A fitted model's guesses for known or invented materials:

[ML-r2SCAN meta-GGA] FePd on an a-HfO2 substrate (remark: a learned potential made the glass; this method failed a lab check): effective work function = 4.60 eV
[ML-r2SCAN meta-GGA] Cu3W on an a-ZrO2 substrate, interfacial oxygen 4.5 nm⁻² (remark: a learned potential made the glass; this method failed a lab check): effective work function = 4.59 eV
[ML-r2SCAN meta-GGA] LaSi on amorphous HfSiO4 (remark: a learned potential made the glass; this method failed a lab check): effective work function = 3.70 eV
[ML-r2SCAN meta-GGA] FeNi on an a-SiO2 substrate (remark: a learned potential made the glass; this method failed a lab check): effective work function = 4.28 eV
[ML-r2SCAN meta-GGA] largely disordered LaRu on amorphous HfSiO4 with 4.5 O/nm² between them (remark: a learned potential made the glass; this method failed a lab check): effective work function = 3.59 eV
[ML-r2SCAN meta-GGA] Cr3Ca on amorphous HfO2 (remark: a learned potential made the glass; this method failed a lab check): effective work function = 3.28 eV
[ML-r2SCAN meta-GGA] crystalline Lu on amorphous Al2O3 (remark: a learned potential made the glass; this method failed a lab check): effective work function = 3.32 eV
[ML-r2SCAN meta-GGA] Nb3Cu on an a-HfO2 substrate (remark: a learned potential made the glass; this method failed a lab check): effective work function = 3.79 eV
[ML-r2SCAN meta-GGA] Mo3Zr on amorphous Al2O3 with 2 O/nm² between them (remark: a learned potential made the glass; this method failed a lab check): effective work function = 3.96 eV
[ML-r2SCAN meta-GGA] Fe3Y on an a-HfO2 substrate (remark: a learned potential made the glass; this method failed a lab check): effective work function = 3.45 eV
[ML-r2SCAN meta-GGA] crystalline Cd on an a-HfO2 substrate (remark: a learned potential made the glass; this method failed a lab check): effective work function = 3.98 eV
[ML-r2SCAN meta-GGA] crystalline Mo3Ta on an a-ZrO2 substrate, interfacial oxygen 7 nm⁻² (remark: a learned potential made the glass; this method failed a lab check): effective work function = 4.21 eV